Neural-network predictions.

With an ML model of the study of a defect (r2SCAN+rVV10, against HSE06's band edges), we obtain for a copper atom occupying an indium lattice site (Cu_In) in Ba₄In₂Te₂S₅ (space group P4/mbm, No. 127) (remark: further charges may be stable) a defect formation enthalpy at mid-gap EF under the growth conditions most favourable to the defect of 0.37 eV. With ML-r2SCAN with HSE06 band edges, we obtain for hydrogen in an interstitial position (Hᵢ) in quartz-type aluminum orthoarsenate (defect formation energy minimized over growth conditions) (remark: further charges may be stable) a ΔHf (EF = E_VBM + Eg/2) of 1.05 eV. Calculations on interstitial H in Ga4Sb3As (space group I-42m) with an ML model of the study of a defect (r2SCAN+rVV10, against HSE06's band edges) (remark: further charges may be stable) yield a defect formation enthalpy at mid-gap EF under the growth conditions most favourable to the defect of 1.99 eV. Calculations on F on Se's site in Zn3In2Se6 (space group R3) (in the growth that favours it most) with ML-r2SCAN+rVV10 with HSE06 band edges (remark: further charges may be stable) yield a ΔHf (EF = E_VBM + Eg/2) of 0.98 eV. With ML-r2SCAN with HSE06 band edges, we obtain for a nitrogen atom occupying a sulfur lattice site (N_S) in ordered Mg₀.₂₅Hg₀.₂₅Zn₀.₅S (space group I4̄2m, No. 121) (defect formation energy minimized over growth conditions) (remark: further charges may be stable) a ΔHf (EF = E_VBM + Eg/2) of 3.38 eV. With ML-r2SCAN with HSE06 band edges, we obtain for a vacancy on the phosphorus sublattice (V_P) in Ca₂HfP₂O₇ (space group P1̄, No. 2) (defect formation energy minimized over growth conditions) (remark: further charges may be stable) a ΔHf (EF = E_VBM + Eg/2) of 2.36 eV. Calculations on potassium in an interstitial position (Kᵢ) in yttrium digermanate (Y₂Ge₂O₇) (space group Fd3̄m, No. 227) with an ML model of the study of a defect (r2SCAN, against HSE06's band edges, with one trapped carrier's self-interaction removed) (remark: further charges may be stable) yield a defect formation enthalpy at mid-gap EF under the growth conditions most favourable to the defect of 7.76 eV. Calculations on a gadolinium atom occupying a calcium lattice site (Gd_Ca) in calcium indium oxide (CaIn₂O₄) (space group P2₁/m, No. 11) (defect formation energy minimized over growth conditions) with ML-r2SCAN with HSE06 band edges (remark: further charges may be stable) yield a ΔHf (EF = E_VBM + Eg/2) of -1.17 eV. With ML-r2SCAN+rVV10 with HSE06 band edges, we obtain for hydrogen in an interstitial position (Hᵢ) in MgAl₂GeAs₄ (space group Pmn2₁, No. 31) (defect formation energy minimized over growth conditions) (remark: further charges may be stable) a ΔHf (EF = E_VBM + Eg/2) of 1.76 eV. With an ML model of the study of a defect (r2SCAN, against HSE06's band edges, with one trapped carrier's self-interaction removed), we obtain for copper in an interstitial position (Cuᵢ) in HfPO₃N (space group P4₁, No. 76) (remark: further charges may be stable) a defect formation enthalpy at mid-gap EF under the growth conditions most favourable to the defect of 4.62 eV. Calculations on an oxygen atom occupying a nitrogen lattice site (O_N) in strontium nitride fluoride (Sr₂NF) (space group Fd3̄m, No. 227) (defect formation energy minimized over growth conditions) with ML-r2SCAN with HSE06 band edges (remark: further charges may be stable) yield a ΔHf (EF = E_VBM + Eg/2) of -0.19 eV. Calculations on a magnesium atom occupying an indium lattice site (Mg_In) in AgZn₂InTe₄ (space group I4̄2m, No. 121) (defect formation energy minimized over growth conditions) with ML-r2SCAN with HSE06 band edges (remark: further charges may be stable) yield a ΔHf (EF = E_VBM + Eg/2) of 0.10 eV.